Properties predicted by machine learning for real and hypothetical materials:

Nb2TiTe9 (P4/mmm) | ML-DFT (r2SCAN) | volume 28.3 Å^3/atom
CdMnSe2 (Pmc21) | ML-DFT (r2SCAN) | hole density-of-states effective mass 2.10 m₀
Ti6GaSb (P4/mmm) | ML-DFT (r2SCAN) | bulk modulus of elasticity 115 GPa
MgMn3Ga4FeCo9 (P4/mmm) | ML-DFT (r2SCAN) | average speed of sound 3.83 km s⁻¹
Zn12As7Te2 (P1) | ML-DFT (r2SCAN) | S-wave velocity VS 2.19 km s⁻¹
ordered Al0.75In2.25SiO (Ama2) | ML-DFT (r2SCAN) | net magnetization 0.000 μB per atom
VS3Te9 (Cc) | ML-r2SCAN+U | crystallographic density Dx 5.05 g/cm^3
V4Sc5Si (P4/mmm) | ML-DFT (r2SCAN) | DOS(EF) 0.606 per eV per atom